ErSi on 3C-SiC(001) | ML-r²SCAN with HSE06 band edges (remark: this method failed a lab check; 4f levels left out) | barrier height Φ_Bn 0.5 eV
ordered Al0.75Ga0.25FeO3 [P6/mmm] | ML-r²SCAN+U, with HSE06's ε∞ | ε(0) 14
amorphous La0.58Sc0.24Si0.18O1.59 | ML-r²SCAN (remark: a learned potential made the glass) | formation energy -3.5 eV/atom
1L SnS2/TiS2 interface | ML-r²SCAN+rVV10 | unrelaxed separation energy per unit area 0.2 J/m2
CaGe3Br8 [R-3m] | ML-r²SCAN+rVV10 | hole effective mass m_p* 1.8 mₑ
TiAg2Si2 (103) [P4/nmm] | ML-r²SCAN | WF 4.4 eV
ordered Mg0.9Cd0.1O [C2/m] | ML-r²SCAN | average electron effective mass 0.4 mₑ
amorphous S83La17 oxide | ML-r²SCAN (remark: a learned potential made the glass) | formation energy -2.3 eV/atom
P-4m2 Si3Ge(112) [diamond structure (110)] on R-3m RbTbSe2(10-14) | ML-r²SCAN+rVV10 with HSE06 band edges (remark: 4f levels left out) | valence band discontinuity ΔE_v (positive if higher in Si3Ge) 1.2 eV
YZn12/InGaAs2(001) metal-semiconductor junction | ML-r²SCAN | interface energy per unit area 0.5 J/m2
BaScZn3Hg12Pb2 [Amm2] | ML-r²SCAN | bulk modulus B 45 GPa
HgSiS3 (010) [Pnma] | ML-r²SCAN | surface energy 0.2 J/m2